Estimates for ideal, clean interfaces

When P4/nmm CuMnAs(100) on Cmcm ZrGe2(010) is calculated with ML-predicted r2SCAN+rVV10, the work of separation is 2.41 J/m².
We ran ML-predicted r2SCAN+rVV10 on a LaNi₂(111)/tetragonal GeO₂(101) stack (remark: this method failed a lab check: work of separation) and found that its work of separation is 2.74 J/m².
We ran ML-predicted r2SCAN+rVV10 on a cubic ZnS(110)/ZnPtF₆(011̄2) stack and found that its work of separation is 0.57 J/m².
When the B-terminated CuAl2-type Ta₂B(001)/Ce(111) interface is calculated with ML-predicted r2SCAN+rVV10 (remark: this method has passed no lab check, and failed one on pairs that react), the work of separation is 3.47 J/m².